{"formula": "Si1−xGex (x = 0.78125)/CdS heterostructure, (001) orientation, at the in-plane lattice constant of Si0.5Ge0.5", "xc": "ML-HSE06 + spin-orbit coupling", "remark": "this method failed a lab check", "band offset VBM(first layer) − VBM(second layer) [eV]": 1.67}
{"formula": "NdPt2(110) [Fd-3m] on Bi2Se3(0001) [R-3m]", "xc": "ML-r²SCAN+rVV10", "remark": "this method failed a lab check", "ideal work of separation [J/m2]": 1.68}
{"formula": "Hg0.625Zn0.375S0.8125Te0.1875/Zn0.0625Cd0.5Mg0.4375S heterostructure, (001) orientation, at the in-plane lattice constant of CdS", "xc": "ML-HSE06 + spin-orbit coupling", "remark": "this method failed a lab check", "band offset VBM(first layer) − VBM(second layer) [eV]": 1.06}
{"formula": "Sn(100)/YSi(111) interface", "xc": "ML-r²SCAN+rVV10", "remark": "this method failed a lab check", "ideal work of separation [J/m2]": 1.46}
{"formula": "Sn(101)–monolayer PbI2 interface", "xc": "ML-r²SCAN+rVV10 with HSE06 band edges", "remark": "this method failed a lab check", "Ec − EF at the interface [eV]": -0.08}
{"formula": "Mn2VS4", "sg": "Cm, monoclinic", "xc": "ML-r²SCAN+rVV10", "plasma energy ħω_p [eV]": 1.12}
{"formula": "Sc6CoSb2", "sg": "P-62m, hexagonal", "case": "(20-21) facet", "xc": "ML-r²SCAN+rVV10", "WF [eV]": 3.43}
{"formula": "Ir", "sg": "Fm-3m", "case": "dilute Cu solute", "xc": "ML-r2SCAN", "impurity solution energy relative to its pure element [eV]": 0.48}
{"formula": "amorphous Zr62Ni38 oxide", "xc": "ML-r²SCAN+rVV10", "remark": "a learned potential made the glass", "energy of formation from the elements [eV atom⁻¹]": -3.14}
{"formula": "CaYNiF7", "sg": "Pnn2", "xc": "ML-HSE06", "predicted energy band gap [eV]": 6.55}
{"formula": "AgS2F11", "sg": "Ima2, orthorhombic", "xc": "ML-HSE06", "predicted energy band gap [eV]": 4.60}
{"formula": "MgIn9Ga3As12P2", "sg": "P-43m", "xc": "ML-r2SCAN", "predicted energy band gap [eV]": 0.00}